Machine-learning estimates, not calculations

TiAl3(101) (I4/mmm)/TmOI(001) (P4/nmm) by estimated r2SCAN+rVV10 (remark: this method failed a lab check: work of separation) -> work of separation W_sep 0.52 J/m2
LaPd3(110) (Pm-3m)/GeO2(10-11) (P3_121) by estimated r2SCAN+rVV10 (remark: this method failed a lab check: work of separation) -> work of separation W_sep 2.41 J/m2
Ta(100) (Im-3m)/Sb2Te3(0001) (R-3m) by estimated r2SCAN+rVV10 (remark: this method failed a lab check: work of separation) -> work of separation W_sep 2.68 J/m2
PrPt2(111) (Fd-3m)/Al2O3(0001) (R-3c) by estimated r2SCAN+rVV10 (remark: this method failed a lab check: work of separation) -> work of separation W_sep 2.49 J/m2
Pnma Co2Si(101) on Pm-3m YMg(110) by estimated r2SCAN+rVV10 -> work of separation W_sep 3.48 J/m2
Cr2AlC(0001) (P6_3/mmc)/PtSe2(0001) (P-3m1) by estimated r2SCAN+rVV10 -> work of separation W_sep 2.33 J/m2
LaZn(111) (Pm-3m)/Na3Sb(10-10) (P6_3/mmc) by estimated r2SCAN+rVV10 (remark: this method failed a lab check: work of separation) -> work of separation W_sep 0.9 J/m2
NbTe2(20-1) (C2/m)/ZnPdF6(01-12) (R-3) by estimated r2SCAN+rVV10 (remark: this method failed a lab check: work of separation) -> work of separation W_sep 0.53 J/m2